Sn₄Ge₃ in C2/m
functional: ML-r2SCAN
estimated band gap: 0.0 eV